Surrogate-model predictions for real and hypothetical materials (not first-principles results):

[ML-r2SCAN with HSE06 band edges] MgP₂ (space group P4₃2₁2, tetragonal), germanium atom occupying a phosphorus lattice site (remark: further charges may be stable): Ec − ε(1−/0) = 0.99 eV